{"formula": "Ca2Fe7O11", "sg": "C2/m", "xc": "ML-HSE06", "refractive index": 2.3}
{"formula": "HfW2O8 (hafnium tungstate)", "sg": "Pmn2_1", "xc": "ML-r2SCAN", "refractive index": 1.8}